Estimates, from a fitted model

# ML-estimated unit-cell parameter a [ångströms]; ML-estimated thermal conductivity κ [W/(cm K)]; ML-estimated modulus of rigidity [gigapascals]; ML-estimated Debye temperature θ_D [K]; ML-estimated average atomic volume [Å³]
Sr₀.₇Ca₀.₃FeO₂ [P4/mmm, #123]: 3.96 0.032 57 410 13.59
Nb3P [P42/n]: 10.3 0.042 86 360 16.36
Ti₅.₀₂₄Ge₁.₅₅Si₀.₉₇Al₀.₄₅₆ [P6₃/mcm, #193]: 7.8 0.08 85 480 16.02
RbIrPtSe₄ [Fd3̄m, #227]: 10.8 0.017 18.3 170 24.8
Cs3HSe [Pm-3m]: 5.45 0.0067 7.3 120 38.7
NiRuCuAl [F4̄3m, #216]: 5.33 0.40 73 390 12.46
TmNiP [P6̄m2, #187]: 3.97 0.16 64 340 16.30
TbNi2N2 [I4/mmm]: 3.60 0.21 97 430 11.10